Machine-learning estimates, not calculations

Compound & Space group & System & Functional & Remark & Result \\
\hline
GaAs & - & complex formed by substitutional Fe on the Ga site and substitutional C on the Ga site & ML-predicted HSE06 & shallow levels aren't counted & transition level above valence band (+1/0) 0.18 eV \\
rutile GeO2 & P42/mnm & interstitial Co next to interstitial Mn & surrogate HSE06 & shallow levels aren't counted & transition level above valence band (+1/0) 3.53 eV \\
ceria (CeO$_2$) & - & complex formed by an O-site vacancy and substitutional Ag on the Ce site & surrogate HSE06 & shallow levels aren't counted & transition level above valence band (-1/-3) 3.26 eV \\
zinc-blende ZnS & F-43m & Mo on Zn's site next to Na on Zn's site & surrogate HSE06 & shallow levels aren't counted & transition level above valence band (0/-1) 2.28 eV \\